These calculated values have been blurred a little, so none is exact.

The approximate r2SCAN value of the impurity energy at the interface relative to the Si interior for Be in place of Ge or Si at the interface of Si0.5Ge0.5 on Si(111) (0.65×10¹⁴ per cm²) (remark: the alloy is an ordered stand-in) is about -0.7 eV.
The approximate r2SCAN prediction for the E(solute at interface) − E(solute in bulk In0.5Al0.5P) of F as an interstitial at the interface of In0.5Al0.5P on In0.5Ga0.5P(001) (0.78×10¹⁴ per cm²) is -0.03 eV.
Approximate r2SCAN puts the E(solute at interface) − E(solute in bulk GaAs) for the Se-for-As or Se-for-P substitution at the heterointerface of In0.5Ga0.5P on (001)-oriented GaAs (sheet concentration of 0.78×10¹⁴ atoms/cm²) at -0.13 eV.
This section concerns the Fe-for-Ga or Fe-for-In substitution at the heterointerface of In0.25Ga0.75As on (001)-oriented GaAs (sheet concentration of 1.56×10¹⁴ atoms/cm²), whose E(solute at interface) − E(solute in bulk In0.25Ga0.75As) in approximate r2SCAN is about 0.02 eV.
We report the approximate r2SCAN impurity energy at the interface relative to the Ge interior for Si_Ge at the GaAs/Ge(110) heterointerface (sheet concentration of 1.46×10¹⁴ atoms/cm²) as about -0.02 eV.
